| compound | space group | method | result |
|---|---|---|---|
| TaAlB4 | Immm | ML-DFT (r2SCAN) | interband ε2 at 1.25 eV 22 |
| CsSc3O5 | Cmcm | ML-DFT (r2SCAN) | gap to the next-higher conduction band 0.1 eV |